Provenance: each value below was estimated by a machine-learned model emulating the named method, and none was calculated or measured. Some random noise has been added.

Our ML-estimated HSE06 estimate of the total complex binding energy (summed formation energies of the neutral constituents minus that of the neutral cluster) for a vacancy whose nearest neighbours include three Zn and one P in diamond cubic silicon (#227) is about 6.9 eV.
What does ML-estimated HSE06 give for the capture energy (drop in energy on adding one neutral interstitial to the neutral cluster) of a complex of one vacancy and four Se on adjoining lattice sites in Si with the Ni_i defect attached? about 1.08 eV.
In this work, the vacancy-dopant cluster binding energy (amount by which the neutral cluster lies below all its isolated neutral parts) for a cluster of three N and one Ge substituted next to a vacancy in diamond cubic Si (Fd-3m) at the ML-estimated HSE06 level is about 7.6 eV.
Note that the ML-estimated HSE06 binding energy (positive if they attract) (between neutral defects) for the Sᵢ-Li_Ge associate in zincblende SiGe (F-43m, an ordered alloy) is 2.76 eV.
Next is the Mn interstitial bound to a vacancy decorated with four C on adjacent substitutional sites in diamond cubic Si (Fd-3m) (remark: all defects neutral), where ML-estimated HSE06 puts the incremental interstitial binding energy at 1.6 eV.
Method: ML-estimated HSE06; property: trapping energy (energy released when the neutral cluster binds one more neutral interstitial); structure: silicon containing the Mn interstitial attached to a single Bi4V defect; value: 0.8 eV.
Property: binding energy E_b for neutral defects (energy cost of separating the pair); system: N in an interstitial position next to S in an interstitial position in diamond cubic Si; ML-estimated HSE06 value: 1.42 eV.
The table lists the ML-estimated HSE06 pairing energy (neutral defects, energy released on pairing) for a defect pair of lanthanum incorporated on the silicon sublattice and the platinum interstitial in zincblende Si₀.₅Ge₀.₅ (No. 216, long-range-ordered alloy) as about 2.0 eV.
For a H–Mn defect pair (H_i–Mn_Ge) in zinc-blende Si0.5Ge0.5 (F-43m, an ordered alloy), the association energy (neutral defects, energy released on pairing) at the ML-estimated HSE06 level of theory is about 2.40 eV.
ML-estimated HSE06 puts the binding energy (neutral defects, energy cost of separating the pair) for Co on Si's site next to In on Ge's site in zinc-blende SiGe (F-43m, an ordered alloy) at 0.3 eV.
The value we adopt for the ML-estimated HSE06 attachment energy (one extra neutral interstitial joining a neutral cluster, positive if bound) of a monovacancy with two S substituted in its first shell in diamond-cubic Ge (Fd-3m) with one H atom in an interstitial position attached is 2.1 eV.
